Surrogate-model predictions

P-3m1 titanium ditelluride (0001) with a Pm-3m LuPd(111) overlayer was studied in surrogate r²SCAN+rVV10, where its ideal work of separation equals 1.57 J/m².
Na(110) on Ta-ended TaB2(0001) (aluminium diboride structure) was studied in surrogate r²SCAN+rVV10 (remark: this method has passed no lab check, and failed one on pairs that react), where its ideal work of separation equals 1.39 J/m².
Within surrogate r²SCAN+rVV10, Pmmn Cu3Sn(100) on C2/m Pt3Si(11-1) is found to have an ideal work of separation of 3.05 J/m².
Within surrogate r²SCAN+rVV10, P6/mmm NbAu2(10-11) on Immm Nb3B4(101) is found to have an ideal work of separation of 4.2 J/m².
Within surrogate r²SCAN+rVV10, Pm-3m LaZn(111) on R-3c NdAlO3(0001) (remark: this method failed a lab check: work of separation) is found to have an ideal work of separation of 1.69 J/m².
Within surrogate r²SCAN+rVV10, the yttrium(0001)–tantalum pentoxide (100) interface (remark: this method failed a lab check: a work of adhesion's change between two substrates) is found to have an ideal work of separation of 2.42 J/m².
Within surrogate r²SCAN+rVV10, Ia-3 magnesium phosphide (110) with a Pm-3m cesium auride (110) overlayer is found to have an ideal work of separation of 0.74 J/m².
Within surrogate r²SCAN+rVV10, the gold(001)–tantalum(V) nitride (110) interface (remark: this method failed its lab check) is found to have an ideal work of separation of 1.11 J/m².
Within surrogate r²SCAN+rVV10, Pnma Pt2Ge3(100) on P63/mmc Nb2GaC(10-10) is found to have an ideal work of separation of 2.61 J/m².
Within surrogate r²SCAN+rVV10, the zirconium(0001)–tetragonal zirconia-type hafnium oxide (101) interface (remark: this method failed a lab check: a work of adhesion's change between two substrates) is found to have an ideal work of separation of 2.13 J/m².
Pnma praseodymium scandate (100) with a Fm-3m Co<sub>2</sub>FeAl(110) overlayer was studied in surrogate r²SCAN+rVV10 (remark: this method failed a lab check: work of separation), where its ideal work of separation equals 1.76 J/m².
Within surrogate r²SCAN+rVV10, R32 nickel subsulfide (21-31) with a Fm-3m silver(110) overlayer is found to have an ideal work of separation of 1.25 J/m².
P6<sub>3</sub>/mcm Hf<sub>5</sub>Ge<sub>3</sub>(10-11) with a Pnma nickel germanide (101) overlayer was studied in surrogate r²SCAN+rVV10, where its ideal work of separation equals 3.36 J/m².
Within surrogate r²SCAN+rVV10, Pm-3m lanthanum tristannide (110) with a Fm-3m titanium carbide (100) overlayer is found to have an ideal work of separation of 1.43 J/m².
Within surrogate r²SCAN+rVV10, P-42<sub>1</sub>c Pd<sub>4</sub>Se(110) with a Fm-3m silver(111) overlayer is found to have an ideal work of separation of 2.66 J/m².
Within surrogate r²SCAN+rVV10, Im-3m iron(110) with a Fm-3m aluminum(110) overlayer is found to have an ideal work of separation of 3.63 J/m².